| compound | symmetry | functional | estimated band gap [eV] |
|---|---|---|---|
| V<sub>4</sub>GeTe<sub>8</sub> | #216 | ML-hybrid DFT (HSE06) | 0.0 |
| C<sub>16</sub>F<sub>22</sub>SNi | #2 | ML-hybrid DFT (HSE06) | 4.0 |
| Zn<sub>8</sub>SnGeSe<sub>12</sub> | #1 | ML-hybrid DFT (HSE06) | 1.7 |
| Ca<sub>2</sub>Ge<sub>3</sub>O<sub>8</sub> | #173 | ML-hybrid DFT (HSE06) | 4.9 |
| La<sub>4</sub>Gd<sub>4</sub>Cu<sub>4</sub>ZrTiO<sub>20</sub> | #2 | ML-hybrid DFT (HSE06) | 3.2 |
| Sr<sub>6</sub>P<sub>3</sub>O | #36 | ML-GW (G0W0@HSE06) | 0.3 |
| InBeBSe<sub>3</sub> | #8 | ML-DD-RSH-CAM with spin-orbit coupling | 1.7 |
| C<sub>20</sub>H<sub>24</sub>Cl<sub>2</sub>O<sub>6</sub>S<sub>2</sub> | #2 | ML-hybrid DFT (HSE06) | 4.3 |